# Properties predicted by machine learning for materials that may not exist (not calculations)

Q: What does an ML model of a dielectric-dependent hybrid + spin-orbit coupling give for the SrSn0.25Zr0.75O3/SrSnO3 heterojunction (substrate: PbHfO3(001)) (remark: this method failed a lab check)?
A: The E_c(SrSnO3) - E_c(SrZr0.75Sn0.25O3) is -2.3 eV.

Q: What does an ML model of a dielectric-dependent hybrid + spin-orbit coupling give for the β-AlGa0.75In0.25O3/β-Al1.5In0.25Ga0.25O3 heterojunction (substrate: β-Al0.75Ga1.25O3(001)) (remark: this method failed a lab check)?
A: The E_c(β-Al1.5In0.25Ga0.25O3) - E_c(β-AlIn0.25Ga0.75O3) is 0.4 eV.

Q: What does an ML model of a dielectric-dependent hybrid + spin-orbit coupling give for the Na0.5K0.5TaO3/YInO3 heterojunction (substrate: BiInO3(001)) (remark: this method failed a lab check)?
A: The E_c(YInO3) - E_c(K0.5Na0.5TaO3) is 1.0 eV.

Q: What does an ML model of a dielectric-dependent hybrid + spin-orbit coupling give for the CaZrO3/Bi0.5Y0.5ScO3 heterojunction (substrate: PbSnO3(001)) (remark: this method failed a lab check)?
A: The E_c(Y0.5Bi0.5ScO3) - E_c(CaZrO3) is -0.7 eV.